Estimated by a model fitted to DFT

Compound; Space group; Case; Method; Remark; Result
monoclinic HfO2; P21/c; W on Hf's site next to interstitial vanadium (V, which isn't a vacancy); ML-HSE; shallow levels aren't counted; (0/+) CTL above the VBM 3.93 eV
alpha-quartz SiO2; P3221; Fe on Si's site next to S on O's site; ML-predicted HSE; shallow levels aren't counted; (+/2+) CTL above the VBM 0.92 eV
monoclinic zirconium(IV) oxide; P21/c; (C_i–C_Zr) defect complex; surrogate HSE; shallow levels aren't counted; (4-/2-) CTL above the VBM 4.57 eV
Si (elemental silicon); -; (Fe_i–Pd_Si) defect complex; ML-predicted HSE; shallow levels aren't counted; acceptor ionization energy (-/0) 0.95 eV